Machine-learning estimates, not calculations

Compound, Functional, Remark, Work of separation [J/m²]
film of Sc3InN(110) on AlAs(110), estimated r2SCAN+rVV10, this method failed a lab check: work of separation, 1.62
Pm-3m CuAu3(100) on I4/mcm Fe2B(101), estimated r2SCAN+rVV10, -, 3.27
TiN(001) coating on HfSiO4(101), estimated r2SCAN+rVV10, this method failed a lab check: a work of adhesion's change between two substrates, 1.31
Ce(111) coating on graphite-structured C(0001), estimated r2SCAN+rVV10, this method failed its lab check, 0.6
film of ZnO(11-20) on KMgH3(110), estimated r2SCAN+rVV10, -, 1.35
Tl(0001) coating on B-ended MgB2(0001), estimated r2SCAN+rVV10, "this method has passed no lab check, and failed one on pairs that react", 1.94
film of WTe2(001) on ZrGeO4(112), estimated r2SCAN+rVV10, this method failed a lab check: work of separation, 0.46
Pnnm FeP2(010) on R-3c Al2O3(01-12), estimated r2SCAN+rVV10, -, 0.88
film of Bi2Ir2O7(111) on PtSe2(0001), estimated r2SCAN+rVV10, -, 1.22
film of Hf5Te4(100) on TaN(10-11) (P-6m2), estimated r2SCAN+rVV10, -, 1.52
Pm-3m SrTl(100) on Cmcm YSi(001), estimated r2SCAN+rVV10, -, 1.62
film of hexagonal C(0001) on MgAu(100), estimated r2SCAN+rVV10, -, 0.81
film of NbIr3(100) on HfW2(110), estimated r2SCAN+rVV10, -, 5.74
film of Mo3Ga(111) on SmSI(0001), estimated r2SCAN+rVV10, this method failed a lab check: work of separation, 0.87
I4/mmm TiAl3(001) on Fm-3m NiSi2(111), estimated r2SCAN+rVV10, -, 2.93
film of Mg(0001) on WSi2(001), estimated r2SCAN+rVV10, -, 2.14
film of NaAlF4(010) on CdP2(110), estimated r2SCAN+rVV10, -, 0.3
film of V3Sn(100) on ThN(100), estimated r2SCAN+rVV10, -, 2.8
Pnma ZrPtGe(001) on Pm-3m CuAu3(100), estimated r2SCAN+rVV10, -, 3.07
film of Nb5Si3(101) on B13C2(0001), estimated r2SCAN+rVV10, -, 4.21
film of NbAs(001) on Rh2O3(001), estimated r2SCAN+rVV10, this method failed a lab check: work of separation, 4.27
film of NiSi(111) on In(101), estimated r2SCAN+rVV10, -, 2.28
film of YNbO4(010) on Te(10-10), estimated r2SCAN+rVV10, -, 0.23
film of Nb3Al2C(110) on PtS(101), estimated r2SCAN+rVV10, this method failed a lab check: work of separation, 3.4
Sc(0001) coating on LaScO3(010), estimated r2SCAN+rVV10, this method failed a lab check: a work of adhesion's change between two substrates, 2.14
I-42d CuGaSe2(101) on P41212 TeO2(110), estimated r2SCAN+rVV10, -, 0.7
film of CoSn2(110) on YMg(110), estimated r2SCAN+rVV10, -, 2.15
Ce(001) coating on HfGeO4(001), estimated r2SCAN+rVV10, this method failed a lab check: a work of adhesion's change between two substrates, 2.89
film of Y3Ge5(001) on Mg(0001), estimated r2SCAN+rVV10, -, 1.55
film of TiRe(111) on K(110), estimated r2SCAN+rVV10, -, 1.22
film of AlGaN2(110) [wurtzite (10-10)] on RbSmS2(10-11), estimated r2SCAN+rVV10, -, 0.81
film of hexagonal CdS(11-20) on BaPdS2(010), estimated r2SCAN+rVV10, -, 0.49